Values estimated by a neural network for possibly hypothetical materials.

cubic Na(100) on 4H SiC(11-20) was studied in ML-r2SCAN+rVV10 (remark: this method failed a lab check), where its ideal work of separation equals 1.18 J/m².

cubic KI(100) on tetragonal In(101), coincidence cell 3 was studied in ML-r2SCAN+rVV10 (remark: this method failed a lab check), where its ideal work of separation equals 0.34 J/m².

rhombohedral BaNiF6(11-20) on hexagonal MgMoN2(0001) was studied in ML-r2SCAN+rVV10 (remark: this method failed a lab check), where its ideal work of separation equals 3.21 J/m².

monoclinic MoO2(10-1) on TiO2(112) [I41/amd] was studied in ML-r2SCAN+rVV10 (remark: this method failed a lab check), where its ideal work of separation equals 2.10 J/m².

Within ML-r2SCAN+rVV10, cubic Co(100) on monoclinic GdTaO4(11-1) (remark: this method failed a lab check) is found to have an ideal work of separation of 1.25 J/m².

Within ML-r2SCAN+rVV10, tetragonal Sn(100) on orthorhombic Sb2S3(101) (remark: this method failed a lab check) is found to have an ideal work of separation of 0.40 J/m².

Within ML-r2SCAN+rVV10, Fm-3m Ac(100) on Pmc21 AlGaN2(100) [wurtzite (11-20)] (remark: this method failed a lab check) is found to have an ideal work of separation of 2.21 J/m².

orthorhombic NbB(010) on tetragonal WO3(001) was studied in ML-r2SCAN+rVV10 (remark: this method failed a lab check), where its ideal work of separation equals 2.67 J/m².

Within ML-r2SCAN+rVV10, tetragonal MoSi2(001) on tetragonal SrCu2O2(100) (remark: this method failed a lab check) is found to have an ideal work of separation of 1.86 J/m².

cubic CaF2(111) on tetragonal CuGaS2(110) was studied in ML-r2SCAN+rVV10 (remark: this method failed a lab check), where its ideal work of separation equals 0.56 J/m².

Within ML-r2SCAN+rVV10, tetragonal RuO2(100) on orthorhombic SrCaGe(001) (remark: this method failed a lab check) is found to have an ideal work of separation of 2.74 J/m².

Fm-3m PtSn2(111) on I41/a SrWO4(101) was studied in ML-r2SCAN+rVV10 (remark: this method failed a lab check), where its ideal work of separation equals 0.43 J/m².

Within ML-r2SCAN+rVV10, orthorhombic SrSi6N8(010) on tetragonal Si3Ge(112) [diamond structure (110)] (remark: this method failed a lab check) is found to have an ideal work of separation of 2.23 J/m².

orthorhombic BaMgF4(010) on SiC(100) [F-43m], coincidence cell 2 was studied in ML-r2SCAN+rVV10 (remark: this method failed a lab check), where its ideal work of separation equals 0.93 J/m².

Within ML-r2SCAN+rVV10, orthorhombic PtGeSe(010) on cubic LiF(100) (remark: this method failed a lab check) is found to have an ideal work of separation of 0.28 J/m².

I-42d AgInSe2(110) on Pmn21 Cu2MgSiS4(010) was studied in ML-r2SCAN+rVV10 (remark: this method failed a lab check), where its ideal work of separation equals 0.41 J/m².

monoclinic La2SiO5(100) on TiO2(100) [P42/mnm] was studied in ML-r2SCAN+rVV10 (remark: this method failed a lab check), where its ideal work of separation equals 0.69 J/m².

tetragonal AgIn5Se8(001) on orthorhombic SrNbO3(010) was studied in ML-r2SCAN+rVV10 (remark: this method failed a lab check), where its ideal work of separation equals 1.34 J/m².

rhombohedral Ba3P2O8(0001) on hexagonal ZnO(10-10) was studied in ML-r2SCAN+rVV10 (remark: this method failed a lab check), where its ideal work of separation equals 0.73 J/m².

Within ML-r2SCAN+rVV10, cubic LaAlO3(110) on tetragonal BaSrTi2O6(100) [perovskite (110)] (remark: this method failed a lab check) is found to have an ideal work of separation of 3.29 J/m².

Within ML-r2SCAN+rVV10, tetragonal AlInP2(112) [zincblende (110)] on tetragonal Ga2AsP(112) [zincblende (110)] (remark: this method failed a lab check) is found to have an ideal work of separation of 2.06 J/m².

Within ML-r2SCAN+rVV10, orthorhombic CaTiO3(100) on orthorhombic BaPd(010), coincidence cell 2 (remark: this method failed a lab check) is found to have an ideal work of separation of 0.95 J/m².

Within ML-r2SCAN+rVV10, cubic BaSnO3(110) on tetragonal BaNb7O9(001) (remark: this method failed a lab check) is found to have an ideal work of separation of 1.68 J/m².

Within ML-r2SCAN+rVV10, cubic KCl(100) on monoclinic TaS3(10-2) (remark: this method failed a lab check) is found to have an ideal work of separation of 0.20 J/m².

Within ML-r2SCAN+rVV10, tetragonal AlGaAs2(112) [zincblende (110)] on hexagonal Ti2AlN(0001) (remark: this method failed a lab check) is found to have an ideal work of separation of 3.07 J/m².

Within ML-r2SCAN+rVV10, rhombohedral BaTiF6(01-12) on cubic NdN(100) (remark: this method failed a lab check) is found to have an ideal work of separation of 0.54 J/m².

Fm-3m SrS(100) on Fm-3m GeF3(100) was studied in ML-r2SCAN+rVV10 (remark: this method failed a lab check), where its ideal work of separation equals 0.68 J/m².

cubic InP(110) on cubic SiC2N4(100) was studied in ML-r2SCAN+rVV10 (remark: this method failed a lab check), where its ideal work of separation equals 0.88 J/m².

Within ML-r2SCAN+rVV10, cubic Li(110) on tetragonal NbAs(001), coincidence cell 4 (remark: this method failed a lab check) is found to have an ideal work of separation of 2.44 J/m².

tetragonal Ba2OTe(001) on orthorhombic Ag3PS4(010) was studied in ML-r2SCAN+rVV10 (remark: this method failed a lab check), where its ideal work of separation equals 0.46 J/m².

Within ML-r2SCAN+rVV10, cubic Mo(110) on cubic RbGeI3(110) (remark: this method failed a lab check) is found to have an ideal work of separation of 1.54 J/m².

Fm-3m SrF2(110) on P-1 HfZrO4(101) [baddeleyite (-101)] was studied in ML-r2SCAN+rVV10 (remark: this method failed a lab check), where its ideal work of separation equals 1.25 J/m².